Crystal	Functional	n-SBH [eV]
W(110) on top of polar orthorhombic hafnia-structured ZrO2(110)	ML-r2SCAN+rVV10 with HSE06 band edges	1.67
Ni(111) on top of La2SiO5(−101)	ML-r2SCAN+rVV10 with HSE06 band edges	2.85
Os(0001) on top of AlF3(10−10)	ML-r2SCAN+rVV10 with HSE06 band edges	2.99
Bi(0001) on YF3(001) (β-YF3 structure)	ML-r2SCAN+rVV10 with HSE06 band edges	4.44